Estimated by a model fitted to DFT

Formula  Symmetry  System  Functional  Result
α-Al2O3  -  (As_Al + As_Al) complex  ML-estimated HSE  complex binding energy for E_F = E_v + E_g/2 (isolated defects minus complex) 0.43 eV
4H-SiC  -  (N_i + Mg_Si) complex  ML-estimated HSE  complex binding energy for neutral pair from neutral constituents (isolated defects minus complex) 2.4 eV
monoclinic ZrO2  P21/c  Ge on Zr's site next to Si on Zr's site  surrogate HSE  complex binding energy for (Ge_Zr–Si_Zr)′′′′ formed from Ge_Zr′′ + Si_Zr′′ (isolated defects minus complex) -0.24 eV
Si  -  (Si_i + Si_i) complex  ML-HSE  complex binding energy for (Si_i–Si_i)^{•} formed from Si_i^{×} + Si_i^{•} (isolated defects minus complex) 3.39 eV
HfO2  Pca21, #29  (Sr_Hf + S_O) complex  estimated HSE  complex binding energy for (S_O–Sr_Hf)^{••••} formed from S_O^{••••} + Sr_Hf^{×} (isolated defects minus complex) 3.24 eV
alpha-quartz SiO2  -  (V_O + Nb_Si) complex  ML-HSE  complex binding energy for (Nb_Si–V_O)^{•} formed from Nb_Si^{•} + V_O^{×} (isolated defects minus complex) 0.83 eV
MgO  -  (Li_i + N_O) complex  ML-HSE  complex binding energy for p-type limit, E_F = E_v (isolated defects minus complex) -1.04 eV
GaN  -  (K_i + S_N) complex  estimated HSE  complex binding energy for (S_N–K_i)^{••} formed from S_N^{•} + K_i^{•} (isolated defects minus complex) -0.45 eV
monoclinic Ga2O3  -  (Fe_Ga + B_Ga) complex  ML-HSE  complex binding energy for (B_Ga–Fe_Ga)^{×} formed from B_Ga^{×} + Fe_Ga^{×} (isolated defects minus complex) 0.08 eV